# Approximate values from a learned model for known or invented materials (not calculations)

With ML-r2SCAN+U+rVV10, we obtain for MgSn5Br12 [C2/m] a hole mass of 1.93 m_e. With ML-r2SCAN, we obtain for TiTaNb [Fmm2] a bulk modulus of 156 GPa. With ML-r2SCAN with hybrid band edges, we obtain for the 4H-SiC–a-Nb0.7Ge0.3O2.05 interface (remark: a learned potential made the glass; this method failed a lab check) an electron barrier of 0.09 eV. With ML-r2SCAN+rVV10, we obtain for a neodymium oxybromide (001)/AlGaN2(100) [wurtzite (11-20)] junction, coincidence cell 2 (remark: this method failed a lab check) a work of separation of 0.42 J/m². With ML-r2SCAN, we obtain for a-Fe38Co35Sc14Zr13 (remark: a learned potential made the glass) a density of 6.94 g/cm³. With ML-r2SCAN with HSE06 band edges, we obtain for the interface between ScCo and 3C-SiC(110) (remark: this method failed a lab check) an electron barrier of 0.37 eV. Calculations on Hg(NH2)Cl (ammoniated mercury) [Pmma] (T/K = 300) with ML-r2SCAN+rVV10 yield an isotopically pure lattice thermal conductivity of 2.14 W/(m K). With ML-HSE06, we obtain for KCoH4 [Cmcm] a predicted band gap of 2.52 eV. With ML-r2SCAN, we obtain for the a-SiO2–SiPt interface (remark: a learned potential made the glass; this method failed a lab check) an effective work function of 4.49 eV. With ML-r2SCAN, we obtain for the (110) surface of Y10TlAs5S4 [P4/mmm] a work function of 2.95 eV. With ML-r2SCAN+rVV10, we obtain for palladium(001) in contact with C54-type titanium disilicide (111) (remark: this method failed a lab check) a work of separation of 4.33 J/m². Calculations on a neutral missing aluminum atom (V_Al) in HfTi2Al [I-42m] (μ_Al at the Al-rich limit) with ML-r2SCAN yield a formation energy of 3.34 eV. With ML-r2SCAN with HSE06 band edges, we obtain for the interface between Nb2AlC and aluminum antimonide (001) (remark: this method failed a lab check) an electron barrier of 0.84 eV. With ML-r2SCAN, we obtain for the interface between V2B3 and AlGaN2(000-1) an interface energy of 2.06 J/m². With ML-r2SCAN+rVV10 with HSE06 band edges, we obtain for lanthanum niobate (110) on a La2GeI2(0001) substrate a valence offset (film less substrate) of -1.04 eV. Calculations on the (110) surface of Al2SiSe [I-42d] with an ML model of the study of adsorption in HSE06 (starting from r2SCAN+rVV10's structures) yield an adsorption energy of S by HSE06 of -0.90 eV. With ML-r2SCAN, we obtain for Sr3ZnPtO6 [R-3c] a hole mass of 2.65 m_e. With ML-r2SCAN, we obtain for a-Fe65Al21Ta14 (remark: a learned potential made the glass) a formation energy of 0.02 eV/atom. Calculations on amorphous Si20Ge6Te53Se21 with ML-HSE06 (remark: a learned potential made the glass) yield a predicted gap without tail states of 1.72 eV. With ML-HSE06, we obtain for BaTe2F10 [C2/c] a predicted band gap of 6.63 eV. Calculations on Sc2MgAu [P4/mmm] with ML-PBEsol + SOC yield a phonon-limited resistivity at 300 K of 36.3 μΩ cm. With an ML model of a dielectric-dependent hybrid + SOC, we obtain for SrZr0.5Hf0.5O3/SrHfO3 on BiIn0.5Y0.5O3(001) (remark: this method failed a lab check) an electron barrier from the first layer into the second of 0.20 eV. With ML-HSE06, we obtain for Li4CdGe2Te2Se5 [Cc] a formation energy of -0.81 eV/atom. Calculations on the In0.5Ga0.5As0.8125P0.1875–InxGa1−xAs (x = 0.25) heterointerface, pseudomorphic on GaAs(001) with ML-HSE06 + SOC (remark: this method failed a lab check) yield an electron barrier from the first layer into the second of 0.01 eV.